Er$_2$Mn$_9$Ag$_3$ (space group C2/c, No. 15), (11-2) facet
functional: ML-r²SCAN
specific surface energy: 1.44 J/m^2

MnLa4CuO8 (space group Cmmm), (111) surface
functional: ML-r²SCAN
specific surface energy: 0.93 J/m^2

BaPt$_2$P$_4$ (space group Fddd, No. 70), (101) facet
functional: ML-r²SCAN
specific surface energy: 0.74 J/m^2

Ag2TeSeS2 (space group Cc, monoclinic), (20-1) surface plane
functional: ML-r2SCAN+rVV10
specific surface energy: 0.39 J/m^2

Ga3AsSe2S (space group Cm), (110) surface
functional: ML-r2SCAN+rVV10
specific surface energy: 0.67 J/m^2

Rb$_2$In$_{10}$Ga$_2$Co$_3$Pt$_{13}$ (space group R-3m, No. 166), (0001) facet
functional: ML-r2SCAN+rVV10
specific surface energy: 0.28 J/m^2

Y$_2$Ni$_2$Al (space group C2/c, No. 15), (100) facet
functional: ML-r²SCAN
specific surface energy: 1.40 J/m^2

Ni$_2$SiO$_5$ (space group C2/m, No. 12), (10-1) facet
functional: ML-r²SCAN
specific surface energy: 0.71 J/m^2

PtAl$_4$Ge$_5$ (space group C2/m, No. 12), (001) facet
functional: ML-r²SCAN
specific surface energy: 0.84 J/m^2

K$_2$Ca$_7$Zr$_7$Si$_2$O$_{26}$ (space group P2$_1$/c, No. 14), (102) facet
functional: ML-r²SCAN
specific surface energy: 1.13 J/m^2

SrNaIn4 (space group F-43m), (111) surface
functional: ML-r²SCAN
specific surface energy: 0.49 J/m^2

Bi$_2$Re$_2$O$_9$ (space group I4/mmm, No. 139), (103) facet
functional: ML-r²SCAN
specific surface energy: 0.44 J/m^2